Machine-learning estimates, not calculations

ML-estimated r²SCAN+rVV10 predicts that a ZrB2(10-11)/AgInO2(01-12) stack (remark: this method failed a lab check: work of separation) has a work of separation of 2.47 J/m².
ML-estimated r²SCAN+rVV10 predicts that a bcc W(100)/TmAu(100) stack has a work of separation of 3.72 J/m².
ML-estimated r²SCAN+rVV10 predicts that an YbHg(110)/Pr2O2Te(103) stack (remark: this method failed a lab check: work of separation) has a work of separation of 1.17 J/m².
ML-estimated r²SCAN+rVV10 predicts that P213 FeSi(100) on P63/mmc MoSe2(0001) has a work of separation of 0.79 J/m².